{"compound": "PdC₁₀O₂H₁₀Br₂", "space_group": "P1̄, no. 2", "method": "ML-r²SCAN+rVV10", "conduction-band effective mass [m₀]": 6}
{"compound": "CsSnSeS2", "space_group": "P63/mmc", "method": "ML-r²SCAN+rVV10", "conduction-band effective mass [m₀]": 0.5}
{"compound": "Y₃Al₂CrCl₁₈", "space_group": "C2, no. 5", "method": "ML-r²SCAN+U+rVV10", "conduction-band effective mass [m₀]": 23}
{"compound": "BaCeS₃", "space_group": "Pnma, no. 62", "method": "ML-r²SCAN+rVV10", "conduction-band effective mass [m₀]": 33}
{"compound": "RbCrCu₂IBr₇", "space_group": "P1̄, no. 2", "method": "ML-r²SCAN+U+rVV10", "conduction-band effective mass [m₀]": 5}
{"compound": "Rb₄Al₂Cu₃Pd₃F₂₈", "space_group": "Ama2, no. 40", "method": "ML-r2SCAN", "conduction-band effective mass [m₀]": 11}
{"compound": "C11H16O8", "space_group": "P21", "method": "ML-r²SCAN+rVV10", "conduction-band effective mass [m₀]": 10}
{"compound": "Tl2DyYSe4", "space_group": "P2/m", "method": "ML-r²SCAN+rVV10", "conduction-band effective mass [m₀]": 0.8}
{"compound": "Al₃CrO₆", "space_group": "P2₁/m, no. 11", "method": "ML-r²SCAN+U", "conduction-band effective mass [m₀]": 7}
{"compound": "Sr23Hf4VO32", "space_group": "Cmmm", "method": "ML-r2SCAN", "conduction-band effective mass [m₀]": 0.6}
{"compound": "Lu2O2Te", "space_group": "I4/mmm", "method": "ML-r2SCAN", "conduction-band effective mass [m₀]": 1.6}
{"compound": "C₈H₁₆CuIN₂", "space_group": "C222₁, no. 20", "method": "ML-r²SCAN+rVV10", "conduction-band effective mass [m₀]": 1.7}
{"compound": "As₂P₂S₅O₅", "space_group": "Cm, no. 8", "method": "ML-r²SCAN+rVV10", "conduction-band effective mass [m₀]": 2.0}
{"compound": "KCrMo2O8", "space_group": "P-3m1", "method": "ML-r²SCAN+U", "conduction-band effective mass [m₀]": 2.4}
{"compound": "Cs₄Na₃Sc₃Tl₂F₁₈", "space_group": "C2, no. 5", "method": "ML-r2SCAN", "conduction-band effective mass [m₀]": 3}
{"compound": "NdAl₃(BO₃)₄", "space_group": "C2/m, no. 12", "method": "ML-r2SCAN", "conduction-band effective mass [m₀]": 2.1}